{"compound": "a-ZrO₁.₄₅N₀.₃₆/single-layer WS₂", "method": "ML-r²SCAN with hybrid band edges", "remark": "a learned potential made the glass; this method failed a lab check", "electron barrier [eV]": 1.2}
{"compound": "a-Mg₀.₈Si₀.₂O₁.₂/4H-SiC", "method": "ML-r²SCAN with hybrid band edges", "remark": "a learned potential made the glass; this method failed a lab check", "electron barrier [eV]": 0.7}
{"compound": "a-Zr₀.₇Al₀.₃O₁.₈₅/GaN", "method": "ML-r²SCAN with hybrid band edges", "remark": "a learned potential made the glass; this method failed a lab check", "electron barrier [eV]": 1.7}
{"compound": "amorphous Ga0.7B0.3O0.91N0.39 on Si", "method": "ML-r²SCAN with hybrid band edges", "remark": "a learned potential made the glass; this method failed a lab check", "electron barrier [eV]": 0.2}
{"compound": "a-Zr₀.₈Ti₀.₂O₂/GaAs", "method": "ML-r²SCAN with hybrid band edges", "remark": "a learned potential made the glass; this method failed a lab check", "electron barrier [eV]": 1.2}
{"compound": "a-Al₀.₅Zr₀.₅O₁.₂₇N₀.₃₂/Ge", "method": "ML-r²SCAN with hybrid band edges", "remark": "a learned potential made the glass; this method failed a lab check", "electron barrier [eV]": 2.0}
{"compound": "a-Nb₀.₉B₀.₁O₂.₄/Ge", "method": "ML-r²SCAN with hybrid band edges", "remark": "a learned potential made the glass; this method failed a lab check", "electron barrier [eV]": 1.0}
{"compound": "a-TmPO₄/4H-SiC", "method": "ML-r²SCAN with hybrid band edges", "remark": "a learned potential made the glass; this method failed a lab check; 4f levels left out", "electron barrier [eV]": 2.7}
{"compound": "amorphous B0.7Sc0.3O0.91N0.39 on GaN", "method": "ML-r²SCAN with hybrid band edges", "remark": "a learned potential made the glass; this method failed a lab check", "electron barrier [eV]": 3.0}
{"compound": "a-Al₀.₆Lu₀.₄O₁.₅/4H-SiC", "method": "ML-r²SCAN with hybrid band edges", "remark": "a learned potential made the glass; this method failed a lab check", "electron barrier [eV]": 0.7}
{"compound": "amorphous Sn0.7Ta0.3O2.15 on GaN", "method": "ML-r²SCAN with hybrid band edges", "remark": "a learned potential made the glass; this method failed a lab check", "electron barrier [eV]": -0.3}
{"compound": "a-B₀.₇Ga₀.₃O₁.₂₉N₀.₁₄/4H-SiC", "method": "ML-r²SCAN with hybrid band edges", "remark": "a learned potential made the glass; this method failed a lab check", "electron barrier [eV]": 1.5}
{"compound": "a-Ta₀.₇Hf₀.₃O₂.₃₅/Ge", "method": "ML-r²SCAN with hybrid band edges", "remark": "a learned potential made the glass; this method failed a lab check", "electron barrier [eV]": 1.9}
{"compound": "amorphous Al0.8Ho0.2O1.5 on Si3Ge", "method": "ML-r²SCAN with hybrid band edges", "remark": "a learned potential made the glass; this method failed a lab check; 4f levels left out", "electron barrier [eV]": 1.9}
{"compound": "a-Hf₀.₈Ca₀.₂O₁.₈/SiGe", "method": "ML-r²SCAN with hybrid band edges", "remark": "a learned potential made the glass; this method failed a lab check", "electron barrier [eV]": 2.2}
{"compound": "amorphous Ca0.9Ti0.1O1.1 on monolayer WSe2", "method": "ML-r²SCAN with hybrid band edges", "remark": "a learned potential made the glass; this method failed a lab check", "electron barrier [eV]": 2.7}
{"compound": "amorphous Ta0.6In0.4O2.1 on GaN", "method": "ML-r²SCAN with hybrid band edges", "remark": "a learned potential made the glass; this method failed a lab check", "electron barrier [eV]": 0.7}
{"compound": "a-Ba₀.₇Hf₀.₃O₀.₉₅N₀.₂₄/GaN", "method": "ML-r²SCAN with hybrid band edges", "remark": "a learned potential made the glass; this method failed a lab check", "electron barrier [eV]": 0.8}
{"compound": "a-Hf₀.₈Nb₀.₂O₂.₁/single-layer MoS₂", "method": "ML-r²SCAN with hybrid band edges", "remark": "a learned potential made the glass; this method failed a lab check", "electron barrier [eV]": 1.6}
{"compound": "amorphous Si0.8La0.2O1.9 on Ge", "method": "ML-r²SCAN with hybrid band edges", "remark": "a learned potential made the glass; this method failed a lab check", "electron barrier [eV]": 4.0}
{"compound": "a-Y₀.₇La₀.₃O₁.₀₉N₀.₂₇/4H-SiC", "method": "ML-r²SCAN with hybrid band edges", "remark": "a learned potential made the glass; this method failed a lab check", "electron barrier [eV]": -0.2}
{"compound": "amorphous Sc0.9Pa0.1O1.6 on GaP", "method": "ML-r²SCAN with hybrid band edges", "remark": "a learned potential made the glass; this method failed a lab check", "electron barrier [eV]": 1.3}
{"compound": "a-Si₀.₆Ti₀.₄Se₁.₂₂N₀.₅₂/4H-SiC", "method": "ML-r²SCAN with hybrid band edges", "remark": "a learned potential made the glass; this method failed a lab check", "electron barrier [eV]": 0.5}
{"compound": "a-Er₀.₇Si₀.₃ON₀.₄₃/single-layer WSe₂", "method": "ML-r²SCAN with hybrid band edges", "remark": "a learned potential made the glass; this method failed a lab check; 4f levels left out", "electron barrier [eV]": 2.2}